Machine-learning estimates, not calculations

diamond-cubic Ge, pair made of a substitutional Sb atom and an interstitial Co atom (Sb$_{Ge}$–Co$_{i}$) by ML-predicted HSE06 hybrid DFT => binding energy (positive if they attract) (Sb_Ge(+1) + Co_i(+1) + 2 e⁻ → Sb_Ge–Co_i(0)) -0.15 eV
InGaZnO4 [P2/m], Sb on Ga's site next to interstitial H, an ordered alloy by ML-estimated HSE06 hybrid DFT (remark: shallow levels aren't counted) => transition level below conduction band (+3/+1) 0.15 eV
C [Fd-3m], As on C's site next to interstitial O by surrogate HSE06 hybrid DFT => binding energy (positive if they attract) (between neutral defects) 0.69 eV
4H-SiC [P6$_{3}$mc, hexagonal], pair made of substitutional Re on the Si site and an interstitial H atom (Re$_{Si}$–H$_{i}$) by surrogate HSE06 hybrid DFT (remark: shallow levels aren't counted) => transition level above valence band (+1/0) 1.43 eV